| compound | space group | system | functional | site-exchange energy for two neighboring atoms [eV] |
|---|---|---|---|---|
| monoclinic BaSc2Sn3O10 | P21/m | Ba_Sc + Sc_Ba antisite pair, charge: 0 | ML-r²SCAN | 3.22 |